Estimated by a model fitted to DFT

orthorhombic HfGe2(010)/cubic LaZn(111) interface by ML-predicted r2SCAN+rVV10 → work of separation 2.46 J/m²